Estimates from a network trained on simulations for real and hypothetical materials

According to ML-r2SCAN+rVV10, amorphous La85Mg15 oxide (remark: a learned potential made the glass) has a Young's modulus of 79 GPa.
According to ML-r2SCAN+rVV10, glassy TaTeS (atomic ratio Ta:Te:S = 24:19:57) (remark: a learned potential made the glass) has a Young's modulus of 33.6 GPa.
At the ML-r2SCAN+rVV10 level, amorphous Te72Y28 oxide (remark: a learned potential made the glass) shows a Young's modulus of 49.7 GPa.
At the ML-r2SCAN+rVV10 level, amorphous Ge28Se58Te14 (remark: a learned potential made the glass) shows a Young's modulus of 15.3 GPa.
At the ML-r2SCAN+rVV10 level, amorphous Hf61Pb32Li7 oxide (remark: a learned potential made the glass) shows a Young's modulus of 80 GPa.
According to ML-r2SCAN+rVV10, amorphous Si36Ca32In32 oxide (remark: a learned potential made the glass) has a Young's modulus of 80 GPa.
According to ML-r2SCAN+rVV10, glassy InSiSe (atomic ratio In:Si:Se = 6:27:67) (remark: a learned potential made the glass) has a Young's modulus of 14.2 GPa.
At the ML-DFT (r2SCAN) level, non-crystalline ZrSiB (atomic ratio Zr:Si:B = 65:14:21) (remark: a learned potential made the glass; the modulus is about 15% above a fully relaxed glass's) shows a Young's modulus of 119 GPa.
At the ML-r2SCAN+rVV10 level, glassy C:H (55 at.% C and 45 at.% H, 2.654 g/cm3) (remark: a learned potential made the glass) shows a Young's modulus of 495 GPa.
According to ML-r2SCAN+rVV10, glassy Al–Sn–Mg–O (17.5 at.% Al, 15.2 at.% Sn, 5.3 at.% Mg and 62 at.% O) (remark: a learned potential made the glass) has a Young's modulus of 144 GPa.
According to ML-r2SCAN+rVV10, amorphous C44H40Si10O6 at 1.950 g/cm³ (remark: a learned potential made the glass) has a Young's modulus of 90 GPa.
At the ML-r2SCAN+rVV10 level, amorphous Nb74Hf26 oxynitride with 50% N (remark: a learned potential made the glass) shows a Young's modulus of 138 GPa.